# Approximate values from a learned model for known or invented materials (not first-principles results)

AgCd2GaSe4 (Pmn21), Ag migration by the vacancy mechanism, charge: 1, path: the easiest by ML-r2SCAN on a learned potential's paths → diffusion energy barrier 1.07 eV
Hf3 Mo1 Si4 (Pm, No. 6) by ML-DFT (r2SCAN) → ρ(300 K) 37.6 μΩ·cm
Ca1 Sb6 Sr1 Y4 (Immm, No. 71) by ML-r2SCAN+rVV10 → estimated bandgap 0.00 eV
Cu2MnTe2 (R-3m), (0001) surface by ML-r2SCAN+rVV10 → VBM depth below vacuum 4.72 eV
Ag1 Br6 Na1 Sn2 (R3, No. 146) by ML-hybrid DFT (HSE06) → estimated bandgap 3.30 eV
Ba1 Hf4 O24 P6 (R-3, No. 148), antimony-on-hafnium substitution (Sb_Hf), in the growth that favours it most by ML-r2SCAN with HSE06 band edges (remark: further charges may be stable) → formation energy with the Fermi level at midgap 0.79 eV
B8 Ca1 Cd1 O14 (Pm, No. 6) by ML-DFT (r2SCAN) → bulk modulus 105 GPa
SrLa3Al2 (Pmc21) by ML-DFT (r2SCAN) → unscreened plasma frequency 1.75 eV
Pnma LaGaO3(001) on F-43m AlAs(110) by ML-r2SCAN+rVV10 with HSE06 band edges → valence band offset ΔEv (positive if lower in the substrate) -3.34 eV
CsKSe (Pnma) by ML-r2SCAN+rVV10 → CBM effective mass 0.30 mₑ
amorphous Si81Sn7Ta6In6 oxide by ML-r2SCAN+rVV10 (remark: a learned potential made the glass) → formation energy per atom -2.80 eV atom⁻¹
Hf0.41Pb0.25Ge0.2Te0.14O1.75 glass by ML-r2SCAN with HSE06's shift (remark: a learned potential made the glass; this method failed a lab check) → estimated Tauc band gap 3.88 eV
Nb5S4 (I4/m) by ML-hybrid DFT (HSE06) → estimated bandgap 0.00 eV
face-centered tetragonal In, dilute Pt solute by ML-DFT (r2SCAN) → impurity solution energy relative to its pure element -0.41 eV
GeTe2 homobilayer by ML-r2SCAN+rVV10 (remark: this method failed a lab check) → work of adhesion 0.334 J m-2
interface between crystalline Ta3ScN4 and a-HfSiO4 by ML-DFT (r2SCAN) (remark: a learned potential made the glass; this method failed a lab check) → EWF 4.50 eV
Bi2 In1 Pd9 (P4/mmm, No. 123) by ML-DFT (r2SCAN) → modulus of rigidity (G) 46.9 GPa
NbB on GaAs(001) by ML-DFT (r2SCAN) → interface energy per unit area 1.60 J m-2
Be1 O4 Te1 (C2/c, No. 15), neutral vacancy on the tellurium sublattice (V_Te), Te-rich by ML-DFT (r2SCAN) → formation enthalpy 9.21 eV
TlRbS2 (Imm2) by ML-r2SCAN+rVV10 → CBM effective mass 0.41 mₑ
Ba1 In1 La1 Se4 (P2_1/m, No. 11) by ML-r2SCAN+rVV10 → estimated bandgap 1.47 eV
InxGa1−xAs (x = 0.625)/InxAl1−xP (x = 0.9375), strained to In0.625Al0.3125Ga0.0625P (001) by ML-HSE06 + spin-orbit coupling (remark: this method failed a lab check) → conduction band offset ΔEc (positive if lower in the first layer) 0.42 eV
ZrNbRh6 (Fm-3m), (331) surface by ML-DFT (r2SCAN) → E_surf 2.67 J m-2
Al1 Na1 S1 Se1 (P2_1/m, No. 11) by ML-vdW-DF-cx → ΔEf -1.13 eV atom⁻¹
Ga2 Ge1 O5 (Pnma, No. 62) by ML-DFT (r2SCAN) → CBM effective mass 0.29 mₑ
C17H20AlNS (P-1, No. 2) by ML-r2SCAN+rVV10 → CBM effective mass 6.1 mₑ
Er2Pt on 4H-SiC(000-1) by ML-DFT (r2SCAN) → interface energy per unit area 1.28 J m-2
InxGa1−xAs (x = 0.3125)/GaAs0.3125P0.1875Sb0.5, strained to InP (001) by ML-HSE06 + spin-orbit coupling (remark: this method failed a lab check) → conduction band offset ΔEc (positive if lower in the first layer) 0.52 eV
Si1 V4 (C2/m, No. 12) by ML-DFT (r2SCAN) → unscreened plasma frequency 2.85 eV
Ca6 Hf1 O8 (Fm-3m, No. 225), sulfur interstitial (S_i) by an ML model of the study of a defect (r2SCAN, against HSE06's band edges) (remark: further charges may be stable) → defect formation energy at mid-gap under the most favorable growth conditions 3.19 eV
Mg (Fm-3m, No. 225), dilute Nb solute by ML-DFT (r2SCAN) → impurity solution energy relative to its pure element 1.22 eV
PrOBr (P4/nmm), F on O's site by ML-r2SCAN+rVV10 with HSE06 band edges (remark: further charges may be stable; 4f levels left out) → donor level (+1/0) above Ev 5.31 eV